Rough figures, taken from calculations and perturbed at random.

The Eb (positive if bound) for neutral pair from neutral constituents obtained with approximate hybrid DFT (HSE06) for Ca on Zr's site next to Ca on Zr's site in monoclinic ZrO2 (P21/c) (remark: the host may rearrange around Ca_Zr–Ca_Zr(0); the host may rearrange around Ca_Zr(0)) is -0.33 eV.
Based on approximate hybrid DFT (HSE06), the Eb (positive if bound) for neutral pair from neutral constituents for the H–vacancy complex (H_i–Va_Zn) in IGZO (P2/m, alloy in an ordered configuration) (remark: the host may rearrange around v_Zn(0)) is estimated at about 3.81 eV.
This section concerns a vacancy of Sr next to interstitial H in tetragonal SrTiO3 (I4/mcm) (remark: sensitive to the host's soft mode; the perfect host can distort, which the reference lacks; the host may rearrange around v_Sr(0)), whose Eb (positive if bound) for neutral pair from neutral constituents in approximate hybrid DFT (HSE06) is about 3.53 eV.
The table lists the approximate hybrid DFT (HSE06) Eb (positive if bound) for neutral pair from neutral constituents for the H–vacancy complex (H_i–Va_O) in rock-salt magnesia (remark: the atom fills the vacancy) as about 2.72 eV.
The entry for N on O's site next to a vacancy of O in hexagonal La2O3 (P-3m1) (remark: a level of N_O–v_O may be missing) records the approximate hybrid DFT (HSE06) Eb (positive if bound) for neutral pair from neutral constituents as 1.66 eV.
Approximate hybrid DFT (HSE06) Eb (positive if bound) for neutral pair from neutral constituents for the Li–Be complex (Li_Ga–Be_Ga) in beta-gallium(III) oxide (C2/m): 0.30 eV.
The approximate hybrid DFT (HSE06) functional places the Eb (positive if bound) for neutral pair from neutral constituents for B on Ga's site next to Fe on Ga's site in wurtzite GaN (P63mc) at about 0.18 eV.
Method: approximate hybrid DFT (HSE06); property: Eb (positive if bound) for neutral pair from neutral constituents; structure: the Nb–Al complex (Nb_Ti–Al_Ti) in rutile (titania) (remark: sensitive to the host's soft mode); value: 3.13 eV.
